Crystal  Space group  Functional  Result
CuAlSiSe4  I-4  ML-r2SCAN+rVV10 and r2SCAN  largest clamped film e31f 0.11 C/m²
Mg4Ca3  P63/m  ML-r²SCAN  mean interband ε2 from 800 to 2500 nm 43
interface of In0.1875Ga0.8125Sb with In0.125Al0.875As0.3125Sb0.6875 on a (001) InAs substrate  -  ML-HSE06 + SOC  predicted first layer's gap 0.44 eV
Co9Cu3Pd3Au  Cmcm  ML-r²SCAN  least unscreened plasma energy over polarisations 4.8 eV